Machine-learning estimates, not calculations

Within estimated r2SCAN+rVV10, Pm-3m TiRe(100) on P-43m Cu3NbS4(100) (remark: this method failed a lab check: work of separation) is found to have a separation work of 2.22 J/m². sodium oxide (111) (Fm-3m) with a nickel nitride (10-11) (P6322) overlayer was studied in estimated r2SCAN+rVV10 (remark: this method failed a lab check: work of separation), where its separation work equals 1.23 J/m². Within estimated r2SCAN+rVV10, boron arsenate (100) (I-4) with a CuRhO2(10-14) (R-3m) overlayer is found to have a separation work of 1.2 J/m². thallium bismuth telluride (0001) (R-3m) with a titanium disilicide (111) (Fddd) overlayer was studied in estimated r2SCAN+rVV10 (remark: this method failed a lab check: work of separation), where its separation work equals 0.51 J/m². Fd-3m ScNi2(100) on Fm-3m Co2FeAl(111) was studied in estimated r2SCAN+rVV10, where its separation work equals 4.23 J/m². Within estimated r2SCAN+rVV10, cadmium selenide (10-10) (P63mc) with a thorium mononitride (100) (Fm-3m) overlayer (remark: this method failed a lab check: work of separation) is found to have a separation work of 1.21 J/m². Within estimated r2SCAN+rVV10, HfMo2(111) (Fd-3m) with a palladium monogermanide (101) (Pnma) overlayer is found to have a separation work of 4.01 J/m². Ni3Sn4(20-1) (C2/m) with a palladium(100) (Fm-3m) overlayer was studied in estimated r2SCAN+rVV10, where its separation work equals 3.28 J/m². Within estimated r2SCAN+rVV10, Fd-3m Bi2Ir2O7(100) on Fm-3m TmN(100) (remark: this method failed a lab check: work of separation) is found to have a separation work of 1.47 J/m². Within estimated r2SCAN+rVV10, YPd3(100) (Pm-3m) with a Hf5Te4(110) (I4/m) overlayer is found to have a separation work of 2.4 J/m². Within estimated r2SCAN+rVV10, Fm-3m Rb2PtCl6(100) on F-43m BAs(110) is found to have a separation work of 0.19 J/m². gallium phosphate (10-10) (P3121) with an aluminum(111) (Fm-3m) overlayer was studied in estimated r2SCAN+rVV10 (remark: this method failed a lab check: work of separation), where its separation work equals 0.79 J/m².